These calculated values have been blurred a little, so none is exact.

The predicted three-dimensional migration energy for Ta diffusing interstitially in garnet YAG (doubly positive, unpaired electrons: 1) (remark: By the program's test, r2SCAN's top is a crossing of two electronic states, and not a smooth saddle), using approximate r2SCAN, is 2.24 eV.
We report the approximate HSE06 three-dimensional migration energy for Br diffusing interstitially in zincblende boron arsenide (singly negative) as about 1.26 eV.
The table lists the approximate HSE06 three-dimensional migration energy for Br migration by the interstitial mechanism in Y3Al5O12 (Ia-3d, garnet, charge +1) as about 0.83 eV.
System: Ru migration by the interstitial mechanism in InGaAs2 (P-4m2, ordered zinc-blende, charge +1, unpaired electrons: 1) (remark: The search reached its limit of time before it had tried every likely hop, so a lower path is likelier than usual); functional: approximate HSE06; ΔE_m for migration in the (0 0 1) plane: 1.01 eV.
The approximate HSE06 data give the three-dimensional migration energy for Co diffusing interstitially in fluorite-type calcium fluoride (doubly positive, unpaired electrons: 3) (remark: By the program's test, r2SCAN's top is a crossing of two electronic states, and not a smooth saddle) as about 2.37 eV.
Note on Ag migration by the interstitial mechanism in ZrSiO4 (I41/amd, zircon-type, charge +1): migration barrier height along [0 0 1] with approximate r2SCAN is about 0.1 eV.
Our approximate HSE06 estimate of the migration barrier height along [0 1 0] for Ag diffusing interstitially in orthorhombic yttrium fluoride (singly positive) is 0.76 eV.
The short answer is that the approximate HSE06 ΔE_m for migration in the (0 0 1) plane for Pt diffusing interstitially in bulk 2H-molybdenum disulfide (net charge 0) (remark: r2SCAN's barrier changed by -0.10 eV from the smaller supercell to the larger, so it may not be converged in the cell's size) is 0.96 eV.
For the three-dimensional migration energy of La diffusing interstitially in wurtzite zinc oxide (triply positive) (remark: In r2SCAN a form with the displaced host atom further from the guest, or the host further rearranged, lies up to 0.5 eV below the lowest compact form), approximate HSE06 yields 1.09 eV.
Applied to the In–vacancy pair moving on the Si sublattice in diamond-cubic silicon (net charge 0, unpaired electrons: 1), approximate HSE06 gives the three-dimensional migration energy as 2.47 eV.
Q: What is the approximate r2SCAN three-dimensional migration energy for C diffusing interstitially in zincblende gallium phosphide (doubly positive)? A: 1.46 eV.
